Estimated by a model fitted to DFT

Task: estimate the ML-predicted r²SCAN+rVV10 result for the Ag3PO4(100)/TiO2(112) [I4_1/amd] interface.
Answer: work of separation 0.86 J/m^2

Q: What does ML-predicted r²SCAN+rVV10 give for the TaN(11-20) [P-62m]/ThGe(100) interface?
A: The work of separation is 2.09 J/m^2.

Q: What does ML-predicted r²SCAN+rVV10 give for the PtSn2(110)/Mg2Si(110) interface (remark: this method failed a lab check: work of separation)?
A: The work of separation is 1.76 J/m^2.

Task: estimate the ML-predicted r²SCAN+rVV10 result for Fm-3m Co(110) on Ia-3 In2O3(110) (remark: this method failed a lab check: work of separation).
Answer: work of separation 2.43 J/m^2

Q: What does ML-predicted r²SCAN+rVV10 give for the MoSi2(110)/BiI3(0001) interface (remark: this method failed a lab check: work of separation)?
A: The work of separation is 1.06 J/m^2.

Q: What does ML-predicted r²SCAN+rVV10 give for I-4 BAsO4(100) on F-43m YPtSb(110)?
A: The work of separation is 1.08 J/m^2.

Task: estimate the ML-predicted r²SCAN+rVV10 result for the Ti2GaC(0001)/BaO(100) interface (remark: this method failed a lab check: work of separation).
Answer: work of separation 1.51 J/m^2

Q: What does ML-predicted r²SCAN+rVV10 give for the YSi(001)/VH2(111) interface?
A: The work of separation is 1.59 J/m^2.

Task: estimate the ML-predicted r²SCAN+rVV10 result for the SnTe(111)/Te2O5(100) interface.
Answer: work of separation 1.48 J/m^2

Task: estimate the ML-predicted r²SCAN+rVV10 result for Fm-3m YP(100) on Pm-3m TiIr3(110).
Answer: work of separation 3.26 J/m^2

Task: estimate the ML-predicted r²SCAN+rVV10 result for Pm-3m SmRh(111) on P63/mmc Sr(10-10).
Answer: work of separation 2.01 J/m^2

Q: What does ML-predicted r²SCAN+rVV10 give for Pnma ThSe2(100) on Pa-3 RuTe2(100)?
A: The work of separation is 0.6 J/m^2.

Task: estimate the ML-predicted r²SCAN+rVV10 result for the NbGa3(101)/Cr(110) interface.
Answer: work of separation 3.56 J/m^2

Task: estimate the ML-predicted r²SCAN+rVV10 result for the Zr2InN(10-10)/cubic La(111) interface.
Answer: work of separation 1.69 J/m^2

Q: What does ML-predicted r²SCAN+rVV10 give for Ir(111)/Co2Si-type Ni2Si(101) (remark: this method has passed no lab check, and failed one on pairs that react)?
A: The work of separation is 4.64 J/m^2.

Task: estimate the ML-predicted r²SCAN+rVV10 result for the Os(0001)/PbSe(100) interface (remark: this method failed a lab check: work of separation).
Answer: work of separation 1.78 J/m^2

Q: What does ML-predicted r²SCAN+rVV10 give for the Na(110)/CdP2(100) interface (remark: this method failed a lab check: work of separation)?
A: The work of separation is 0.86 J/m^2.

Q: What does ML-predicted r²SCAN+rVV10 give for the NbIr3(111)/CaZn2As2(0001) interface (remark: this method failed a lab check: work of separation)?
A: The work of separation is 2.24 J/m^2.

Q: What does ML-predicted r²SCAN+rVV10 give for the Pt(100)/RuTe2(110) interface (remark: this method failed a lab check: work of separation)?
A: The work of separation is 2.69 J/m^2.

Task: estimate the ML-predicted r²SCAN+rVV10 result for Al3Sc(111)/molybdenum disilicide-type WSi2(101) (remark: this method has passed no lab check, and failed one on pairs that react).
Answer: work of separation 2.73 J/m^2

Q: What does ML-predicted r²SCAN+rVV10 give for I-42d AgInS2(101) on Pm-3m BaZrO3(110)?
A: The work of separation is 0.97 J/m^2.

Task: estimate the ML-predicted r²SCAN+rVV10 result for the MoB(001)/GdInO3(10-10) interface (remark: this method failed a lab check: work of separation).
Answer: work of separation 1.68 J/m^2

Q: What does ML-predicted r²SCAN+rVV10 give for Tl(0001)/Si-terminated A15-type Mo3Si(110) (remark: this method has passed no lab check, and failed one on pairs that react)?
A: The work of separation is 1.32 J/m^2.

Task: estimate the ML-predicted r²SCAN+rVV10 result for the KN3(112)/AlO2H(100) interface.
Answer: work of separation 0.43 J/m^2